Predictions of a model fitted to DFT for materials that may not exist (not calculations)

When ZrFeAu in No. 189 is calculated with ML-r²SCAN, the total density of states (TDOS) at E_F is 0.6 per eV per atom.
We ran ML-r²SCAN on Zr5Zn in No. 189 and found that its colour parameter L* is 83.